| crystal | functional | remark | result |
|---|---|---|---|
| amorphous Zn62Mg19B11Si8 oxide | ML-r2SCAN+rVV10 | a learned potential made the glass | formation energy relative to the pure elements -2.08 eV per atom |
| monolayer MoSe2 on NbSe2 | ML-r2SCAN+rVV10 | - | work of separation without relaxation 0.32 J m-2 |